Estimates for ideal, clean interfaces

According to ML-r2SCAN+rVV10, Fd-3m ZnGa2O4(100) on I41/amd ThCl4(001) has a work of separation of 1.13 J/m². According to ML-r2SCAN+rVV10, K(100) covered by LaCd(100) has a work of separation of 0.73 J/m². At the ML-r2SCAN+rVV10 level, KLaO2(10-14) covered by Zr2InN(0001) (remark: this method failed a lab check: work of separation) shows a work of separation of 0.77 J/m². At the ML-r2SCAN+rVV10 level, TaO2(100) covered by WC(10-11) shows a work of separation of 3.05 J/m². According to ML-r2SCAN+rVV10, AlN(10-10) covered by Nb5Ge3(110) (remark: this method failed a lab check: work of separation) has a work of separation of 2.87 J/m². At the ML-r2SCAN+rVV10 level, ZrW2(110) covered by FePt(100) shows a work of separation of 5.9 J/m². According to ML-r2SCAN+rVV10, P63/mmc Hf2S(0001) on Pm-3m YbIn(110) has a work of separation of 2.71 J/m². According to ML-r2SCAN+rVV10, Fm-3m LiI(100) on P63mc InN(11-20) has a work of separation of 1.18 J/m². According to ML-r2SCAN+rVV10, I4/mcm Ta2Si(101) on I41md NbP(101) has a work of separation of 3.78 J/m². At the ML-r2SCAN+rVV10 level, cubic CuI(100) covered by Rh(100) (remark: this method failed a lab check: work of separation) shows a work of separation of 1.95 J/m². At the ML-r2SCAN+rVV10 level, ThIr5(10-10) covered by NiGe(011) shows a work of separation of 3.8 J/m². At the ML-r2SCAN+rVV10 level, Al5C3N(0001) covered by CuTe(001) (remark: this method failed a lab check: work of separation) shows a work of separation of 0.33 J/m². At the ML-r2SCAN+rVV10 level, CoPt(001) covered by Ti(0001) shows a work of separation of 6 J/m². According to ML-r2SCAN+rVV10, MgF2(100) with a CoAl(110) overlayer (remark: this method failed a lab check: a work of adhesion's change between two substrates) has a work of separation of 0.4 J/m². According to ML-r2SCAN+rVV10, Fm-3m PtIn2(111) on I4/m Ga2Te5(100) (remark: this method failed a lab check: work of separation) has a work of separation of 0.62 J/m². According to ML-r2SCAN+rVV10, CsPbF3(110) covered by CaAg(001) (remark: this method failed a lab check: work of separation) has a work of separation of 1.1 J/m².